Machine-learning estimates, not calculations

At the ML-predicted r2SCAN level, C_i migration in silicon nitride (space group P6_3/m) (β-phase, q=+2) shows a migration barrier of 1.02 eV.

According to ML-predicted HSE06, Cu_i migration in germanium (space group Fd-3m) (diamond-cubic, q=+2) has a migration barrier of 0.23 eV.

At the surrogate r2SCAN level, Co_i migration in silicon carbide (space group F-43m) (3C, q=+2) shows a migration barrier of 2.57 eV.

At the estimated r2SCAN level, vacancy-mediated Mo diffusion on the Al sublattice in aluminum nitride (space group P6_3mc) (wurtzite, q=0) shows a migration barrier of 3.11 eV.

At the ML-HSE06 level, vacancy-mediated C diffusion on the O sublattice in indium oxide (space group Ia-3) (bixbyite, q=+2) shows a migration barrier of 1.78 eV.

According to surrogate r2SCAN, Hf migration by the interstitial mechanism in ZnSe (space group F-43m) (zinc-blende, charge +4) has a migration barrier of 1.76 eV.

According to ML-predicted r2SCAN, vacancy-mediated Br diffusion on the Te sublattice in zinc telluride (space group F-43m) (zinc-blende, q=-1) has a migration barrier of 2.08 eV.

At the ML-HSE06 level, P_i migration in IGZO (space group P2/m) (ordered crystalline, q=+3) shows a migration barrier of 1.78 eV.

According to ML-r2SCAN, Mo_i migration in aluminum arsenide (space group F-43m) (zinc-blende, q=+1) has a migration barrier of 1.55 eV.

According to ML-estimated r2SCAN, Se_i migration in hafnium silicate (space group I4_1/amd) (zircon-type, q=-2) has a migration barrier of 0.54 eV.

At the ML-estimated r2SCAN level, B_i migration in yttrium fluoride (space group Pnma) (orthorhombic, q=+3) shows a migration barrier of 1.07 eV.

According to estimated r2SCAN, Ba migration by the interstitial mechanism in Cu2O (space group Pn-3m) (cuprite, charge +2) has a migration barrier of 0.5 eV.

According to estimated r2SCAN, vacancy-mediated Lu diffusion on the Be sublattice in beryllium oxide (space group P6_3mc) (wurtzite, q=-1) has a migration barrier of 2.55 eV.

At the ML-predicted HSE06 level, K_i migration in calcium fluoride (space group Fm-3m) (fluorite-type, q=+1) shows a migration barrier of 1.97 eV.

At the ML-predicted r2SCAN level, Ta migration by the interstitial mechanism in ZrSiO4 (space group I41/amd) (zircon-type, charge +3) shows a migration barrier of 0.56 eV.

According to surrogate HSE06, S_i migration in gallium arsenide (space group F-43m) (zinc-blende, q=+2) has a migration barrier of 1.17 eV.

At the ML-predicted r2SCAN level, Ni_i migration in titanium dioxide (space group P4_2/mnm) (rutile, q=+3) shows a migration barrier of 1.04 eV.

According to estimated r2SCAN, B migration by the vacancy mechanism in Ni (space group Fm-3m) (fcc, on Ni's site, paired with a vacancy of Ni) has a migration barrier of 1.08 eV.

At the ML-predicted r2SCAN level, Sr migration by the vacancy mechanism in TiC (space group Fm-3m) (rock-salt, on Ti's site, paired with a vacancy of Ti) shows a migration barrier of 4.71 eV.

At the ML-r2SCAN level, Mo_i migration in germanium dioxide (space group P3_121) (α-quartz, q=+2) shows a migration barrier of 1.08 eV.

At the surrogate r2SCAN level, Co_i migration in scandium oxide (space group Ia-3) (bixbyite, q=+3) shows a migration barrier of 2.06 eV.

According to estimated r2SCAN, Mg migration by the vacancy mechanism in NiSi (space group Pnma) (orthorhombic, on Si's site, paired with a vacancy of Si) has a migration barrier of 1.95 eV.

At the ML-HSE06 level, Fe migration by the interstitial mechanism in ZnO (space group P63mc) (wurtzite, charge +1) shows a migration barrier of 0.48 eV.

According to surrogate HSE06, F migration by the vacancy mechanism in C (space group Fd-3m) (diamond-cubic, on C's site, paired with a vacancy of C, charge -1) has a migration barrier of 5.59 eV.